Approximate values: calculated results with some random noise added.

According to approximate DFT-HSE06, the ΔE for solute transfer (bulk GaAs → bulk Al0.25Ga0.75As) for B in place of Al or Ga at the interface of Al0.25Ga0.75As on GaAs(001) (1.56×10¹⁴ per cm²) equals about 0.0 eV.
Applied to Ga- or In-site Be at the In0.25Ga0.75As-on-GaAs(001) interface (sheet concentration of 1.56×10¹⁴ atoms/cm²), approximate DFT-HSE06 gives the ΔE for solute transfer (bulk GaAs → bulk In0.25Ga0.75As) as about -0.01 eV.
In the case of Ga- or In-site Cd at the In0.25Ga0.75As-on-GaAs(001) interface (sheet concentration of 1.56×10¹⁴ atoms/cm²), the ΔE for solute transfer (bulk GaAs → bulk In0.25Ga0.75As) from approximate DFT-HSE06 is -0.2 eV.
The short answer is that the approximate DFT-r2SCAN solute energy difference (germanium interior minus silicon interior) for boron occupying Ge or Si lattice sites at the interface of germanium on (001)-oriented silicon (sheet concentration of 1.69×10¹⁴ atoms/cm²) is -0.48 eV.
When Sb in place of Ge or Si at the interface of Si0.75Ge0.25 on Si(110) (1.19×10¹⁴ per cm²) (remark: the alloy is an ordered stand-in) is treated with approximate DFT-r2SCAN, the dopant energy difference (Si0.75Ge0.25 interior minus Si interior) is about -0.01 eV.
Entry for Na as an interstitial at the interface of Si0.75Ge0.25 on Si(001) (1.69×10¹⁴ per cm²) (remark: the alloy is an ordered stand-in): approximate DFT-HSE06 dopant energy difference (Si0.75Ge0.25 interior minus Si interior) = about -0.15 eV.
Applied to Ga- or In-site Sc at the In0.5Ga0.5P-on-GaAs(001) interface (sheet concentration of 1.56×10¹⁴ atoms/cm²), approximate DFT-HSE06 gives the ΔE for solute transfer (bulk GaAs → bulk In0.5Ga0.5P) as -0.51 eV.
For a system consisting of the Si0.5Ge0.5/Si(001) heterojunction with Bi on an interfacial Ge or Si site (sheet concentration of 1.69×10¹⁴ atoms/cm²) (remark: the alloy is an ordered stand-in), the approximate DFT-HSE06 dopant energy difference (Si0.5Ge0.5 interior minus Si interior) is about 0.09 eV.
